Estimates from a network trained on simulations for possibly hypothetical materials (not first-principles results)

FeO(OH)·H2O (Cmc2_1) by ML-HSE06 -> electronic part of the relative permittivity (εel) 3.41
GeMoO4 (Cmmm) by ML-r²SCAN -> electronic part of the relative permittivity (εel) 6.21
PdGa4O8 (palladium gallium oxide) (C2/m) by ML-HSE06 -> electronic part of the relative permittivity (εel) 4.26
NaF (sodium fluoride) (Fm-3m) by ML-r²SCAN -> high-frequency dielectric constant ε∞ (r2SCAN) 1.88